A Li substitutional on Cd in orthorhombic ordered CdTe0.25Se0.75 (Pmm2, orthorhombic) was studied in ML-DD-RSH-CAM (remark: further charges may be stable), where its (0/−1) thermodynamic transition level above the valence band edge equals 0.10 eV. A Nb vacancy defect in monoclinic Ba2NbN3 (C2/c, monoclinic) was studied in ML-HSE (remark: further charges may be stable), where its (0/−1) thermodynamic transition level above the valence band edge equals 2.29 eV. Lu vacancy in EuLuCuS3 (Cmcm) was studied in ML-DD-RSH-CAM (remark: further charges may be stable), where its (0/−1) thermodynamic transition level above the valence band edge equals 0.64 eV. A Mg substitutional on In in rhombohedral BiInSe3 (R3m, rhombohedral) was studied in ML-r²SCAN+rVV10 with HSE06 band edges (remark: further charges may be stable), where its (0/−1) thermodynamic transition level above the valence band edge equals 0.00 eV. An Al substitutional on In in monoclinic ordered AgInTe0.5Se1.5 (C2, monoclinic) was studied in ML-HSE (remark: further charges may be stable), where its (0/−1) thermodynamic transition level above the valence band edge equals 1.47 eV. Within ML-HSE, an In substitutional on Cd in orthorhombic CdBe4Te4S (Imm2, orthorhombic) (remark: further charges may be stable) is found to have a (0/−1) thermodynamic transition level above the valence band edge of 1.98 eV. A Se vacancy defect in triclinic LiGaPt2Se2S2 (P1, triclinic) was studied in ML-HSE (remark: further charges may be stable), where its (0/−1) thermodynamic transition level above the valence band edge equals 1.41 eV. Within ML-DD-RSH-CAM, an In substitutional on Pb in monoclinic Pb3GeO5 (P2_1, monoclinic) (remark: further charges may be stable) is found to have a (0/−1) thermodynamic transition level above the valence band edge of 2.43 eV. An Ag vacancy defect in trigonal K5AgP2 (P3m1, trigonal) was studied in ML-r²SCAN with HSE06 band edges (remark: further charges may be stable), where its (0/−1) thermodynamic transition level above the valence band edge equals 0.96 eV. Within ML-HSE, Ta on Au's site in TaAg5BiAu3S2 (P-43m) (remark: further charges may be stable) is found to have a (0/−1) thermodynamic transition level above the valence band edge of 0.75 eV. A Co substitutional on W in orthorhombic Y2WO6 (P2_12_12_1, orthorhombic) was studied in ML-HSE (remark: further charges may be stable), where its (0/−1) thermodynamic transition level above the valence band edge equals 1.18 eV. A C substitutional on N in rhombohedral NaSnN (R3m, rhombohedral) was studied in ML-r²SCAN with HSE06 band edges (remark: further charges may be stable), where its (0/−1) thermodynamic transition level above the valence band edge equals 0.82 eV. An As substitutional on Se in tetragonal AgGaSe2 (I-42d, tetragonal) was studied in ML-HSE (remark: further charges may be stable), where its (0/−1) thermodynamic transition level above the valence band edge equals 0.76 eV. Within ML-HSE, a N substitutional on S in orthorhombic IrS2 (Pnma, orthorhombic) (remark: further charges may be stable) is found to have a (0/−1) thermodynamic transition level above the valence band edge of 0.11 eV. Within ML-r²SCAN with HSE06 band edges, a Cd vacancy defect in trigonal Cd2Al2Te5 (P-3m1, trigonal) (remark: further charges may be stable) is found to have a (0/−1) thermodynamic transition level above the valence band edge of 0.16 eV. Within ML-r²SCAN with HSE06 band edges, a Ge vacancy defect in monoclinic Lu2Ge2O7 (C2, monoclinic) (remark: further charges may be stable) is found to have a (0/−1) thermodynamic transition level above the valence band edge of 2.73 eV. An Ag vacancy defect in triclinic BaAg2SnTeS3 (P1, triclinic) was studied in ML-r²SCAN+rVV10 with HSE06 band edges (remark: further charges may be stable), where its (0/−1) thermodynamic transition level above the valence band edge equals 0.04 eV. Within ML-HSE, interstitial Be in tetragonal ZnBeSe2 (I-42d, tetragonal) (remark: further charges may be stable) is found to have a (0/−1) thermodynamic transition level above the valence band edge of 3.00 eV. Within ML-HSE, a P substitutional on Si in orthorhombic Cu2SiSeS2 (Imm2, orthorhombic) (remark: further charges may be stable) is found to have a (0/−1) thermodynamic transition level above the valence band edge of 0.87 eV. Within ML-DD-RSH-CAM, a Fe substitutional on Ni in monoclinic Ni2ZrO4 (C2/m, monoclinic) (remark: further charges may be stable) is found to have a (0/−1) thermodynamic transition level above the valence band edge of 5.03 eV. A F substitutional on O in cubic SrY2O4 (Fd-3m, cubic) was studied in ML-HSE (remark: further charges may be stable), where its (0/−1) thermodynamic transition level above the valence band edge equals 5.41 eV. A Fe substitutional on Nb in monoclinic Sr2NbAs3 (C2/c, monoclinic) was studied in ML-HSE (remark: further charges may be stable), where its (0/−1) thermodynamic transition level above the valence band edge equals 0.24 eV. Within ML-DD-RSH-CAM, a P vacancy defect in cubic In27AsP26 (F-43m, cubic) (remark: further charges may be stable) is found to have a (0/−1) thermodynamic transition level above the valence band edge of 1.15 eV. F vacancy in BaSr2AlS4F (I4/mcm) was studied in ML-DD-RSH-CAM (remark: further charges may be stable), where its (0/−1) thermodynamic transition level above the valence band edge equals 4.36 eV.